* Heusler Co₂TiGa, Ga/Co site exchange, charge: 0: ML-r2SCAN meta-GGA close anti-site pair energy 1.85 eV
* trigonal Ag₃Ru₂ (space group P3̄m1, No. 164), Ag/Ru site exchange, charge: 0: ML-r2SCAN meta-GGA close anti-site pair energy 0.85 eV
* In2Ga4O9 (space group P-1), Ga and In on each other's sites, charge: 0: ML-r2SCAN meta-GGA close anti-site pair energy 0.17 eV
* Ta3VMo4 (space group P4/mmm), Mo and V on each other's sites, charge: 0: ML-r2SCAN meta-GGA close anti-site pair energy -0.06 eV
* monoclinic Ba₆PdN₂ (space group C2/m, No. 12), Ba/Pd site exchange, charge: 0: ML-r2SCAN meta-GGA close anti-site pair energy 2.80 eV
* orthorhombic Ca₄Mg₂IrPd₃ (space group Immm, No. 71), Ca/Mg site exchange, charge: 0: ML-r2SCAN meta-GGA close anti-site pair energy 0.79 eV
* monoclinic CaGa₅Si₃ (space group P2₁/m, No. 11), Si/Ga site exchange, charge: 0: ML-r2SCAN meta-GGA close anti-site pair energy 0.24 eV
* monoclinic B₇O₅F₁₁ (space group C2, No. 5), F/O site exchange, charge: 0: ML-r2SCAN meta-GGA close anti-site pair energy 0.47 eV
* Ba3CaGe4O12 (space group I4mm), Ba and Ca on each other's sites, charge: 0: ML-r2SCAN meta-GGA close anti-site pair energy 0.04 eV
* hexagonal Nb₅NiGe₃ (space group P6₃/mcm, No. 193), Ge/Nb site exchange, charge: 0: ML-r2SCAN meta-GGA close anti-site pair energy 3.38 eV
* Ca3YLaO6 (space group C2/c), Ca and Y on each other's sites, charge: 0: ML-r2SCAN+U close anti-site pair energy 0.36 eV
* orthorhombic Gd₃UO₄Br₄ (space group Amm2, No. 38), U/Br site exchange, charge: 0: ML-r2SCAN meta-GGA close anti-site pair energy 6.03 eV
* rhombohedral Sr₃Sc(BO₃)₃ (space group R3̄, No. 148), Sc/Sr site exchange, charge: 0: ML-r2SCAN meta-GGA close anti-site pair energy 1.77 eV
* PtP10 (space group P-1), Pt and P on each other's sites, charge: 0: ML-r2SCAN+rVV10 close anti-site pair energy 2.40 eV
* MgCdGe2N4 (space group I-4), Cd and Mg on each other's sites, charge: 0: ML-r2SCAN meta-GGA close anti-site pair energy 0.16 eV
* orthorhombic MnScInS₄ (space group Imma, No. 74), In/Mn site exchange, charge: 0: ML-r2SCAN meta-GGA close anti-site pair energy 0.14 eV
* monoclinic FeTaO₄ (space group C2/m, No. 12), Fe/Ta site exchange, charge: 0: ML-r2SCAN+U close anti-site pair energy 1.52 eV
* monoclinic SSi₂ (space group C2/m, No. 12), Si/S site exchange, charge: 0: ML-r2SCAN meta-GGA close anti-site pair energy 2.45 eV
* Y5HfN6 (space group C2/m), Y and Hf on each other's sites, charge: 0: ML-r2SCAN meta-GGA close anti-site pair energy -0.02 eV
* tetragonal Mg₄Zr (space group I4/mmm, No. 139), Mg/Zr site exchange, charge: 0: ML-r2SCAN meta-GGA close anti-site pair energy 0.74 eV
* cubic Hf₃W (space group Fm3̄m, No. 225), Hf/W site exchange, charge: 0: ML-r2SCAN meta-GGA close anti-site pair energy -0.08 eV
* monoclinic Ge₃B₄WO₁₆ (space group C2/m, No. 12), B/W site exchange, charge: 0: ML-r2SCAN+U close anti-site pair energy 2.77 eV
* YSrPd (space group P-62m), Sr and Y on each other's sites, charge: 0: ML-r2SCAN meta-GGA close anti-site pair energy 0.28 eV
* Ba3Sc2Sn4Pt3 (space group Immm), Sc and Sn on each other's sites, charge: 0: ML-r2SCAN meta-GGA close anti-site pair energy 1.48 eV